A fitted model's guesses for materials that may not exist (not first-principles results):

- Mn2VAsO9 (Pnma): ML-HSE06 estimated band gap 2.4 eV
- La–Zr–Ge–O glass (14.7 at.% La, 12.5 at.% Zr, 8.6 at.% Ge and 64.2 at.% O): ML-r2SCAN+rVV10 (remark: a learned potential made the glass) E 94 GPa
- a-Al2O3 with a La3Cd metal gate: ML-r2SCAN (remark: a learned potential made the glass; this method failed a lab check) eWF 3.4 eV
- Cs2SeO4 (Pnma), (100) surface: ML-r2SCAN+rVV10 E_surf 0.4 J m-2
- 1L SnS contacted by ZrC(100): ML-r2SCAN+rVV10 with HSE06 band edges (remark: this method failed a lab check) n-SBH 1.2 eV
- Cd0.5Mg0.5Se0.375Te0.625/In0.1875Al0.8125As0.25Sb0.75 interface, pseudomorphic on AlP0.1875Sb0.8125(001): ML-HSE06 with spin–orbit coupling (remark: this method failed a lab check) VBO (first layer relative to the second layer) -0.8 eV
- W3Se5S (Cmc2_1): ML-HSE06 estimated band gap 1.5 eV
- Lu10Sc12Ga9Te4Au7 (Pm): ML-r2SCAN+rVV10 unscreened plasma frequency 1.5 eV